Approximate values from a learned model for known or invented materials (not first-principles results):

According to ML-r²SCAN+rVV10, Ca2SrTe3 (Pnma) has an elastic constant (C11) of 69 GPa.

At the ML-DFT-r2SCAN level, Ca2 Ga2 Ir1 Ni4 Pd1 (P42/n, No. 86) shows an elastic constant (C11) of 171 GPa.

According to ML-DFT-r2SCAN, Ho1 K1 O12 P4 (C2/c, No. 15) has an elastic constant (C11) of 87 GPa.

According to ML-r²SCAN+rVV10, P1 Sb2 Se10 V1 (Pm, No. 6) has an elastic constant (C11) of 39 GPa.

According to ML-DFT-r2SCAN, Au1 Pt3 Ti4 (P4/mmm, No. 123) has an elastic constant (C11) of 351 GPa.

According to ML-DFT-r2SCAN, Ca1 Ge1 Sr1 Zn1 (F-43m, No. 216) has an elastic constant (C11) of 79 GPa.

According to ML-r²SCAN+rVV10, SiGe2S6 (C2/c) has an elastic constant (C11) of 54 GPa.

According to ML-DFT-r2SCAN, Ca2 Ge4 Pt3 Zn1 (P-4m2, No. 115) has an elastic constant (C11) of 146 GPa.

At the ML-DFT-r2SCAN level, Ag1 Al3 La2 (P3m1, No. 156) shows an elastic constant (C11) of 124 GPa.

According to ML-DFT-r2SCAN, O3 Sc6 Se2 Te1 (C2/m, No. 12) has an elastic constant (C11) of 175 GPa.

According to ML-DFT-r2SCAN, Ga4 Hf3 Ir4 Mg4 Zr1 (Pmmm, No. 47) has an elastic constant (C11) of 197 GPa.

At the ML-DFT-r2SCAN level, Al4 Ga8 O24 Pd3 (C2/m, No. 12) shows an elastic constant (C11) of 294 GPa.

At the ML-DFT-r2SCAN level, Mg18 Sc6 Si12 Ti13 (Cmcm, No. 63) shows an elastic constant (C11) of 155 GPa.

At the ML-DFT-r2SCAN level, BaCu(GeO3)F2 (Pbcm) shows an elastic constant (C11) of 142 GPa.

According to ML-DFT-r2SCAN, CaSr3F8 (Pm-3m) has an elastic constant (C11) of 130 GPa.

At the ML-DFT-r2SCAN level, Au1 Bi4 Rh3 (P2/m, No. 10) shows an elastic constant (C11) of 155 GPa.

At the ML-r²SCAN+rVV10 and r²SCAN level, As5 Cs3 Sr1 Te6 (P42/m, No. 84) shows an elastic constant (C11) of 36 GPa.

At the ML-DFT-r2SCAN level, Au1 Fe1 Ti6 (Pm-3, No. 200) shows an elastic constant (C11) of 221 GPa.

According to ML-DFT-r2SCAN, Mo1 O2 Sb1 V1 (I4/mmm, No. 139) has an elastic constant (C11) of 294 GPa.

According to ML-DFT-r2SCAN, As4 Ca3 Ni4 (Immm, No. 71) has an elastic constant (C11) of 157 GPa.

At the ML-DFT-r2SCAN level, ZnOs4Al8 (I4/mmm) shows an elastic constant (C11) of 336 GPa.

At the ML-DFT-r2SCAN level, Al1 Si1 Tm1 (Cmcm, No. 63) shows an elastic constant (C11) of 180 GPa.

At the ML-r²SCAN+rVV10 level, K2 P2 Si1 (Ibam, No. 72) shows an elastic constant (C11) of 45 GPa.

At the ML-DFT-r2SCAN level, B18 Co4 Mg4 Pr5 (Pm, No. 6) shows an elastic constant (C11) of 310 GPa.